Estimates for ideal, clean interfaces

| crystal | functional | remark | result |
|---|---|---|---|
| Fd-3m ScNi2(100) on Pm-3n Mo3Si(100) | surrogate r²SCAN+rVV10 | - | interface separation energy 5.08 J/m^2 |
| Rh(111) on TaN-terminated TaN(101̄1) (tungsten carbide type) | surrogate r²SCAN+rVV10 | this method has passed no lab check, and failed one on pairs that react | work of interfacial separation per unit area 4.06 J/m^2 |
| P6/mmm TiB2(10-12) on Pm-3m RbCaF3(110) | surrogate r²SCAN+rVV10 | this method failed a lab check: work of separation | interface separation energy 1.32 J/m^2 |
| PtSb(101̄0) (P6₃/mmc) on Hf₂Si(211) (I4/mcm) | surrogate r²SCAN+rVV10 | - | interface separation energy 2.53 J/m^2 |
| Pm-3m MgAg(100) on P212121 Ag2SiO3(001) | surrogate r²SCAN+rVV10 | this method failed a lab check: work of separation | interface separation energy 2.63 J/m^2 |
| PtGe₂(110) (Pnnm) on AgBr(100) (Fm3̄m) | surrogate r²SCAN+rVV10 | this method failed a lab check: work of separation | interface separation energy 0.76 J/m^2 |
| Ag₂MoO₄(110) (Fd3̄m) on BN(0001) (P6₃/mmc) | surrogate r²SCAN+rVV10 | - | interface separation energy 0.41 J/m^2 |
| NiS(112̄0) (R3m) on Pd₄Se(100) (P4̄2₁c) | surrogate r²SCAN+rVV10 | - | interface separation energy 2.18 J/m^2 |
| Pm-3n Nb3Au(100) on P63mc ZnO(10-10) | surrogate r²SCAN+rVV10 | this method failed a lab check: work of separation | interface separation energy 2.91 J/m^2 |
| Sb(0001) (R3̄m) on Y₄C₅(010) (Pbam) | surrogate r²SCAN+rVV10 | - | interface separation energy 1.31 J/m^2 |
| CoSi₂(111) (Fm3̄m) on ZnSb(001) (Pbca) | surrogate r²SCAN+rVV10 | this method failed a lab check: work of separation | interface separation energy 1.48 J/m^2 |
| PtTe(0001) (R3̄m) on NbN(101̄0) (P6̄m2) | surrogate r²SCAN+rVV10 | - | interface separation energy 0.51 J/m^2 |
| Zr₅Al₃C(0001) (P6₃/mcm) on Sr(0001) (P6₃/mmc) | surrogate r²SCAN+rVV10 | - | interface separation energy 1.73 J/m^2 |
| LaPb₃(110) (Pm3̄m) on Ti₉Se₂(010) (Pbam) | surrogate r²SCAN+rVV10 | - | interface separation energy 1.56 J/m^2 |
| P42/mmc PtS(101) on P-421m AgYTe2(101) | surrogate r²SCAN+rVV10 | - | interface separation energy 1.58 J/m^2 |
| Fm-3m Mg2Sn(110) on R-3m RbPrSe2(10-14) | surrogate r²SCAN+rVV10 | - | interface separation energy 0.65 J/m^2 |
| YB₂(101̄0) (P6/mmm) on Ge(110) (Fd3̄m) | surrogate r²SCAN+rVV10 | this method failed a lab check: work of separation | interface separation energy 2.61 J/m^2 |
| HoAs(100) (Fm3̄m) on CuInS₂(110) (I4̄2d) | surrogate r²SCAN+rVV10 | this method failed a lab check: work of separation | interface separation energy 0.87 J/m^2 |
| Pm-3m TiRu(100) on P4/mmm TaRu(110) | surrogate r²SCAN+rVV10 | - | interface separation energy 5.38 J/m^2 |
| Al(001) on MoN-terminated δ-MoN-structured MoN(112̄0) | surrogate r²SCAN+rVV10 | this method has passed no lab check, and failed one on pairs that react | work of interfacial separation per unit area 3.31 J/m^2 |
| W(100) (Im3̄m) on In(110) (I4/mmm) | surrogate r²SCAN+rVV10 | - | interface separation energy 3.53 J/m^2 |
| Pm-3m NiAl(110) on Ibam SiSe2(100) | surrogate r²SCAN+rVV10 | this method failed a lab check: work of separation | interface separation energy 0.28 J/m^2 |
| WC(112̄0) (P6̄m2) on Ta₅Si₃(101) (I4/mcm) | surrogate r²SCAN+rVV10 | - | interface separation energy 5.46 J/m^2 |
| P21/m V2O5(001) on P-3m1 HfS2(0001) | surrogate r²SCAN+rVV10 | - | interface separation energy 0.22 J/m^2 |